compound & space group & functional & solar absorptance of an opaque sample [%] \\
\hline
NbZn3SnIr3Rh3 & P63/mmc & ML-r2SCAN & 41.6 \\
Au$_{4}$TiCa$_{2}$Si$_{3}$ & P$\bar{4}$m2, No. 115 & ML-r2SCAN & 47.2 \\
PaAuGe & Pmmm & ML-r2SCAN & 47.0 \\
AuPd$_{2}$IrNb$_{28}$ & Pc, No. 7 & ML-r2SCAN & 30.6 \\
In$_{2}$Ag$_{4}$MgDy & Amm2, No. 38 & ML-r2SCAN & 32.1 \\
Ca$_{3}$Si$_{3}$Sc & Cmcm, No. 63 & ML-r2SCAN & 56.0 \\
Al$_{5}$Ca$_{4}$Sb$_{2}$C & Cm, No. 8 & ML-r2SCAN & 52.4 \\
TaSc$_{3}$Sr$_{2}$Ge$_{4}$ & P$\bar{4}$m2, No. 115 & ML-r2SCAN & 55.2 \\
Cu$_{11}$Zn$_{11}$Mg$_{6}$ & P$\bar{6}$m2, No. 187 & ML-r2SCAN & 20.4 \\
Pt$_{2}$RuMg$_{8}$ & Immm, No. 71 & ML-r2SCAN & 36.7 \\
SnRhAl$_{4}$O & Cmcm, No. 63 & ML-r2SCAN & 43.4 \\
In$_{4}$Pt$_{7}$Y$_{3}$ & P$\bar{3}$m1, No. 164 & ML-r2SCAN & 37.5 \\
Al$_{2}$Pt$_{4}$Sr & Cmmm, No. 65 & ML-r2SCAN & 40.2 \\
Sc$_{6}$Ge$_{3}$SeS$_{2}$ & C2/m, No. 12 & ML-r2SCAN & 56.0 \\
Ir$_{2}$TiZrGa & I$\bar{4}$m2, No. 119 & ML-r2SCAN & 48.1 \\
Ti$_{2}$IrPt$_{4}$Mn & Cmme, No. 67 & ML-r2SCAN & 40.2 \\
Nb5V15Te6O2 & P4/mmm & ML-r2SCAN+rVV10 & 45.0 \\
In$_{3}$Zn$_{2}$ & P$\bar{3}$m1, No. 164 & ML-r2SCAN & 12.6 \\
Mg$_{3}$ZnCa$_{2}$Si$_{4}$ & P$\bar{4}$m2, No. 115 & ML-r2SCAN & 48.7 \\
Pt$_{4}$Ga$_{5}$Ge$_{4}$ & P$\bar{1}$, No. 2 & ML-r2SCAN & 37.6 \\
AuAgNi$_{4}$Ga$_{3}$Zn$_{2}$La$_{3}$ & F$\bar{4}$3m, No. 216 & ML-r2SCAN & 38.3 \\
AgRh$_{3}$Hf$_{4}$ & I4/mmm, No. 139 & ML-r2SCAN & 39.2 \\
LaNiRuGe2 & I-4m2 & ML-r2SCAN & 47.4 \\
Mg5Ga5Si & P-6m2 & ML-r2SCAN & 24.6 \\
AgZrMg & P4/nmm, No. 129 & ML-r2SCAN & 34.9 \\
SnCoLa & P$\bar{6}$2m, No. 189 & ML-r2SCAN & 46.7 \\
PdHfGe$_{4}$ & R$\bar{3}$m, No. 166 & ML-r2SCAN & 36.8 \\
Rh$_{2}$Co$_{3}$Fe$_{3}$ & Cm, No. 8 & ML-r2SCAN & 35.6 \\
Mg3Sc6Co3PdN3 & R-3m & ML-r2SCAN & 48.7 \\
Rh$_{12}$Sn$_{11}$VNbSr$_{2}$ & R$\bar{3}$m, No. 166 & ML-r2SCAN & 45.4 \\
InMg$_{3}$Y$_{2}$LaB$_{2}$ & P2/m, No. 10 & ML-r2SCAN & 41.0 \\
Al$_{2}$Cu$_{2}$IrNiTi$_{2}$ & P$\bar{4}$m2, No. 115 & ML-r2SCAN & 48.2 \\